# Machine-learning estimates for real and hypothetical materials (not calculations)

ordered Ba0.375Sr0.125Ca0.5Se (space group P31m), (0001)-oriented surface, from the bulk band edges; ML-HSE06 hybrid DFT; ionization energy 3.80 eV
Pr7YMo12O48 (space group I41md); ML-r2SCAN meta-GGA (remark: 4f levels left out); estimated band gap 4.14 eV